Surrogate-model predictions

When hexagonal Zr (0001)/orthorhombic LaScO₃ (100) is calculated with ML-r2SCAN+rVV10 (remark: this method failed a lab check: work of separation), the ideal work of separation is 2.12 J m⁻².
When monoclinic Ni₅Ge₃ (100)/orthorhombic Pt₂Ge₃ (100) is calculated with ML-r2SCAN+rVV10, the ideal work of separation is 3.13 J m⁻².
We ran ML-r2SCAN+rVV10 on tetragonal Ta₂Si (112)/rhombohedral MgPdF₆ (0001) (remark: this method failed a lab check: work of separation) and found that its ideal work of separation is 5.49 J m⁻².
We ran ML-r2SCAN+rVV10 on P213 CoSi(100) on P21/m TiS3(10-1) (remark: this method failed a lab check: work of separation) and found that its ideal work of separation is 1.15 J m⁻².
When orthorhombic WTe₂ (001)/orthorhombic Ti₆Ge₅ (011) is calculated with ML-r2SCAN+rVV10, the ideal work of separation is 1.26 J m⁻².
When cubic LuIr₂ (110)/monoclinic Hf₂Te (001) is calculated with ML-r2SCAN+rVV10, the ideal work of separation is 2.68 J m⁻².
When hexagonal Hf (10-10)/orthorhombic ScAlN₂ (010) [wurtzite (10-10)] is calculated with ML-r2SCAN+rVV10 (remark: this method failed a lab check: work of separation), the ideal work of separation is 3.8 J m⁻².
We ran ML-r2SCAN+rVV10 on orthorhombic OsP₂ (101)/orthorhombic LaYO₃ (001) and found that its ideal work of separation is 1.73 J m⁻².
When cubic Fe₃Al (110)/monoclinic Gd₃BiO₃ (100) is calculated with ML-r2SCAN+rVV10 (remark: this method failed a lab check: work of separation), the ideal work of separation is 2.28 J m⁻².
We ran ML-r2SCAN+rVV10 on cubic Cu₃Au (111)/monoclinic Ga₄GeO₈ (20-1) (remark: this method failed a lab check: work of separation) and found that its ideal work of separation is 0.68 J m⁻².
We ran ML-r2SCAN+rVV10 on I4/mmm Y2BiO2(001) on P63/mmc Mg(0001) and found that its ideal work of separation is 1.66 J m⁻².
When orthorhombic BiVO₄ (010)/hexagonal GaN (11-20) is calculated with ML-r2SCAN+rVV10, the ideal work of separation is 1.49 J m⁻².
We ran ML-r2SCAN+rVV10 on cubic YNi₂ (100)/monoclinic NbAs₂ (20-1) and found that its ideal work of separation is 2.99 J m⁻².
When cubic Fe (110)/cubic TiN (100) is calculated with ML-r2SCAN+rVV10, the ideal work of separation is 2.9 J m⁻².
We ran ML-r2SCAN+rVV10 on P-6m2 NbN(10-10) on I4/mmm Ca4As2O(101) (remark: this method failed a lab check: work of separation) and found that its ideal work of separation is 1.28 J m⁻².
We ran ML-r2SCAN+rVV10 on P63/mmc WB2(0001) on I4/m Ba2CaWO6(101) (remark: this method failed a lab check: work of separation) and found that its ideal work of separation is 0.89 J m⁻².
When the AgMg (110)/CoSi (001) interface is calculated with ML-r2SCAN+rVV10 (remark: this method has passed no lab check, and failed one on pairs that react), the ideal work of separation is 2.41 J m⁻².
We ran ML-r2SCAN+rVV10 on P21/m ZrTe3(10-1) on Pnma LaLuO3(100) (remark: this method failed a lab check: work of separation) and found that its ideal work of separation is 0.92 J m⁻².
We ran ML-r2SCAN+rVV10 on hexagonal V₂AlC (0001)/tetragonal Nb₅Si₃ (110) and found that its ideal work of separation is 4.92 J m⁻².
We ran ML-r2SCAN+rVV10 on rhombohedral LiCoO₂ (10-14)/tetragonal Mg₂NF (100) and found that its ideal work of separation is 1.14 J m⁻².
We ran ML-r2SCAN+rVV10 on tetragonal Nb₅Se₄ (100)/tetragonal NbTe₄ (100) and found that its ideal work of separation is 0.44 J m⁻².
We ran ML-r2SCAN+rVV10 on tetragonal Mo₅Si₃ (101)/monoclinic TaSb₂ (10-1) and found that its ideal work of separation is 2.38 J m⁻².
When I4/m Hf5Te4(100) on Fd-3m LuIr2(100) is calculated with ML-r2SCAN+rVV10, the ideal work of separation is 2.09 J m⁻².
When hexagonal Tl (10-10)/monoclinic ZrTe₃ (001) is calculated with ML-r2SCAN+rVV10, the ideal work of separation is 0.63 J m⁻².
We ran ML-r2SCAN+rVV10 on cubic PbF₂ (111)/tetragonal KAlF₄ (001) and found that its ideal work of separation is 0.19 J m⁻².
When cubic Ag (100)/monoclinic LiTa₃O₈ (110) is calculated with ML-r2SCAN+rVV10 (remark: this method failed a lab check: work of separation), the ideal work of separation is 0.57 J m⁻².
When Pm-3n Mo3Ga(100) on Im-3m Li(110) is calculated with ML-r2SCAN+rVV10, the ideal work of separation is 2.17 J m⁻².
We ran ML-r2SCAN+rVV10 on the Zn (0001)/CaO (110) interface (remark: this method failed a lab check: a work of adhesion's change between two substrates) and found that its ideal work of separation is 1.3 J m⁻².
When tetragonal ScPO₄ (110)/orthorhombic PdF₄ (010) is calculated with ML-r2SCAN+rVV10, the ideal work of separation is 0.57 J m⁻².
We ran ML-r2SCAN+rVV10 on Rh(001) on BeAl2O4(101) (olivine structure) (remark: this method failed a lab check: a work of adhesion's change between two substrates) and found that its ideal work of separation is 1.91 J m⁻².
When cubic Cr (110)/monoclinic YNbO₄ (22-1) is calculated with ML-r2SCAN+rVV10 (remark: this method failed a lab check: work of separation), the ideal work of separation is 1.93 J m⁻².
When cubic Cr (110)/cubic Fe₄N (100) is calculated with ML-r2SCAN+rVV10, the ideal work of separation is 4.64 J m⁻².